{"compound": "non-crystalline In13Ge13Se74", "method": "ML-r2SCAN+rVV10", "remark": "a learned potential made the glass", "formation energy [eV/atom]": -0.22}
{"compound": "non-crystalline 29.9Al2O3–57.1ZnO–13SrO (mol%)", "method": "ML-r2SCAN+rVV10", "remark": "a learned potential made the glass", "formation energy [eV/atom]": -2.57}
{"compound": "amorphous Co70B14Si16", "method": "ML-r2SCAN", "remark": "a learned potential made the glass", "formation energy [eV/atom]": -0.07}
{"compound": "amorphous In38Ge17Se45", "method": "ML-r2SCAN+rVV10", "remark": "a learned potential made the glass", "formation energy [eV/atom]": -0.36}
{"compound": "non-crystalline B74La13Zr13", "method": "ML-r2SCAN", "remark": "a learned potential made the glass", "formation energy [eV/atom]": -0.42}
{"compound": "amorphous Mo39Si38P23 oxide", "method": "ML-r2SCAN+rVV10", "remark": "a learned potential made the glass", "formation energy [eV/atom]": -2.50}
{"compound": "non-crystalline Ge56Hf19Zr25", "method": "ML-r2SCAN", "remark": "a learned potential made the glass", "formation energy [eV/atom]": -0.46}
{"compound": "non-crystalline 69TiO2-31SiO2 (mol%)", "method": "ML-r2SCAN+rVV10", "remark": "a learned potential made the glass", "formation energy [eV/atom]": -3.17}